Estimates, from a fitted model

Columns: ML-estimated highest phonon frequency [cm⁻¹]; ML-estimated Young's modulus E [gigapascals]; ML-estimated enthalpy of formation ΔH_f [eV/atom]
Al<sub>6</sub>NiC: 580 150 -0.24
Zn<sub>2</sub>O: 470 67 -0.97
MgCdSe<sub>2</sub>: 290 43 -1.08
Na<sub>2</sub>LiSc<sub>0.99</sub>Cr<sub>0.01</sub>F<sub>6</sub>: 560 70 -3.57
K<sub>2</sub>Li<sub>12</sub>As<sub>3</sub>F<sub>5</sub>: 460 72 -1.84
K1.996Ag0.004O2: 770 36 -1.27
Ta<sub>3</sub>Br<sub>8</sub> (#166): 280 34 -1.03
Li<sub>2</sub>In<sub>2</sub>FeSe<sub>5</sub>: 320 40 -0.83
KAg(GeN)<sub>2</sub>: 780 80 -0.09
TbNiSi: 330 150 -0.84
Li<sub>4</sub>Sb<sub>24</sub>: 210 49 -0.15
PbC<sub>2</sub>Se<sub>2</sub>Pd<sub>2</sub>: 1300 44 -0.01
K<sub>2</sub>LiV(CN)<sub>6</sub>: 2100 23 -0.21
YGaI: 260 49 -1.18
As9Pb12O20F29: 820 54 -1.99
Ca<sub>2</sub>CuO<sub>2</sub>F<sub>2</sub>: 610 140 -2.96
Cr<sub>3</sub>Ga<sub>2</sub>Se<sub>6</sub>O<sub>18</sub>: 870 80 -1.47
EuLuO2.9Se0.1: 610 180 -3.67
B6As2PdSe7S: 900 52 -0.26
K<sub>0.74</sub>Rb<sub>0.26</sub>Nb<sub>5</sub>Se<sub>8</sub>: 310 80 -1.05
Cs<sub>0.03</sub>Pb<sub>0.97</sub>S: 68 72 -0.52
C<sub>3</sub>Te<sub>4</sub>: 1200 19 0.61
SmHoO3: 620 190 -3.85
Sr<sub>4</sub>Nd<sub>2</sub>Mg<sub>2</sub>Mo<sub>2</sub>O<sub>15</sub>: 790 180 -3.05